Estimates, from a fitted model

Each compound, then its ML-estimated average volume per atom [Å³]
Cs₂SnTeO₆ | 16.80
BaPH₃O₅ | 11.65
Mg19In9P9 | 21.6
Cu₅Eu₈Mg₄O₂₁ | 11.88
monoclinic Ca₅Si₂N₅.₇As₀.₃ (C2/m) | 14.83
KEu₃F₁₀ | 14.13
KCa₃H₈Br₇O₄ | 18.63
Rb₂CdGe₃Se₈ | 29.8